Machine-learning estimates, not calculations

P4/mmm MnPd(001) on Pm-3m LaMg(100) by ML-estimated r2SCAN+rVV10 => W_sep 2.85 J m-2
hexagonal LaCu₂(10-11) on top of orthorhombic CaAg(010) by ML-estimated r2SCAN+rVV10 => W_sep 1.36 J m-2
orthorhombic SrRuO₃(010) on top of cubic YP(100) by ML-estimated r2SCAN+rVV10 => W_sep 3.43 J m-2
fcc Pt(111) on top of tetragonal CuAlS₂(101) by ML-estimated r2SCAN+rVV10 (remark: this method failed a lab check: work of separation) => W_sep 1.76 J m-2
I41md NbP(001) on Fm-3m Al(111) by ML-estimated r2SCAN+rVV10 => W_sep 3.75 J m-2
orthorhombic Pb₃O₄(100) on top of fluorite CaF₂(110) by ML-estimated r2SCAN+rVV10 => W_sep 0.67 J m-2
monoclinic Pb₂O₃(10-2) on top of orthorhombic PbZrO₃(011) by ML-estimated r2SCAN+rVV10 => W_sep 1.03 J m-2
cubic TaN(100) on top of P-AuBr(001) by ML-estimated r2SCAN+rVV10 (remark: this method failed a lab check: work of separation) => W_sep 0.64 J m-2
I4/mmm ZrAl3(001) on P-6m2 NbN(10-10) by ML-estimated r2SCAN+rVV10 => W_sep 3.48 J m-2
MAX-phase Zr₂InN(10-10) on top of orthorhombic Ca₃VN₃(100) by ML-estimated r2SCAN+rVV10 (remark: this method failed a lab check: work of separation) => W_sep 0.85 J m-2
C15 MgCu₂(100) on top of hexagonal Re(10-11) by ML-estimated r2SCAN+rVV10 => W_sep 3.84 J m-2
Im-3m V(110) on P21/c Co2Al9(011) by ML-estimated r2SCAN+rVV10 => W_sep 3.98 J m-2
P63/mmc Lu(10-10) on Fd-3m LuIr2(111) by ML-estimated r2SCAN+rVV10 => W_sep 4.83 J m-2
cubic AlAs(110) on top of orthorhombic Ca₂SiO₄(100) by ML-estimated r2SCAN+rVV10 => W_sep 0.7 J m-2
Tl(0001)–orthorhombic perovskite-structured CaSnO₃(001) interface by ML-estimated r2SCAN+rVV10 (remark: this method failed a lab check: a work of adhesion's change between two substrates) => W_sep 0.77 J m-2
monoclinic Pt₃Si(10-1) on top of orthorhombic BaSiN₂(010) by ML-estimated r2SCAN+rVV10 (remark: this method failed a lab check: work of separation) => W_sep 1.7 J m-2
L12 NbRh₃(110) on top of orthorhombic CaBr₂(110) by ML-estimated r2SCAN+rVV10 (remark: this method failed a lab check: work of separation) => W_sep 0.78 J m-2
trigonal Ti₂O(01-11) on top of monoclinic NbSb₂(001) by ML-estimated r2SCAN+rVV10 => W_sep 2.79 J m-2
tetragonal Ti₅Se₄(100) on top of CrB-type TaB(010) by ML-estimated r2SCAN+rVV10 => W_sep 2.27 J m-2
tetragonal ThOTe(001) on top of hexagonal YCuO₂(11-20) by ML-estimated r2SCAN+rVV10 => W_sep 0.42 J m-2
trigonal TiS₂(0001) on top of rocksaline MgMoN₂(0001) by ML-estimated r2SCAN+rVV10 => W_sep 2.03 J m-2
hexagonal CuScO₂(10-10) on top of GaSe(0001) (P6₃/mmc) by ML-estimated r2SCAN+rVV10 => W_sep 0.3 J m-2
hexagonal Zr₅Al₃C(10-11) on top of tetragonal YSi₂(103) by ML-estimated r2SCAN+rVV10 => W_sep 2.81 J m-2
hexagonal Hf(0001) on top of hexagonal Ta₄AlC₃(0001) by ML-estimated r2SCAN+rVV10 => W_sep 5.1 J m-2